At the ML-r2SCAN+rVV10 level, Rb$_3$Nb$_6$SeCl$_{17}$ (space group C2/c) shows an average volume per atom of 25.5 Å^3/atom.

At the ML-DD-r2SCANH with spin-orbit coupling level, RbNaH$_3$ (space group Pca2$_1$) shows a DD-r2SCANH minimum direct gap minus fundamental gap of 0.093 eV.

At the ML-r²SCAN level, La$_3$Sn$_4$Ru$_3$Au$_7$ (space group P3) shows a cohesive energy with SOC of 4.44 eV/atom.

At the ML-r²SCAN level, Ba$_2$CaBN$_3$ (space group P4/mmm) shows a vibrational free energy F$_{vib}$ at T = 100 K of 58.0 meV per atom.

At the ML-r²SCAN level, LiGeO(PO4) (space group Pnma) shows an elastic stiffness C11 of 227 GPa.

At the ML-r2SCAN+rVV10 level, AgCd$_3$GaS$_5$ (space group P1) shows an n-type DOS effective mass of 0.174 m_e.

According to ML-r2SCAN+rVV10, Ba4PtAsO (space group I4mm) has a ρ$_{0λ}$ along the best axis of 32.8 ×10⁻¹⁶ Ω m².

At the ML-r2SCAN+U shifted to the HSE06 gap level, KBiCr2O8 (space group C2/m) shows a direct absorption onset at α = 1 μm⁻¹ of 3.40 eV.

According to ML-r2SCAN+U, LiFeTi2O6 (space group P1) has an average phonon frequency of 384 cm^-1.

According to ML-r2SCAN+rVV10, Sr$_2$In$_2$SnS$_7$ (space group P2$_1$/m) has an elastic modulus of 66 GPa.

At the ML-r²SCAN level, Ca$_2$IrTaO$_6$ (space group C2/m) shows an energy separation between the two highest valence bands of 0.067 eV.

According to ML-r²SCAN, Mg12Mn2InSi6AgPt2 (space group P-6m2) has an elastic stiffness C13 of 35 GPa.

According to ML-r2SCAN+rVV10 shifted to the HSE06 gap, Ga$_2$Sn$_2$O$_5$ (space group Fm-3m) has an Abbe's number of 11.2.

At the ML-r²SCAN level, Ba$_4$Sc$_2$Ga$_3$Pd$_{15}$ (space group P6$_3$mc) shows a spectral reflectance R(λ) at 450 nm of 51.2 %.

At the ML-r2SCAN+rVV10 level, Ca3SbN (space group Pm-3m) shows a highest zone-center longitudinal optical phonon frequency of 433 cm^-1.

According to ML-r²SCAN, Mn$_4$Co$_3$Ga (space group I4/mmm) has a transport spin polarisation of 83 %.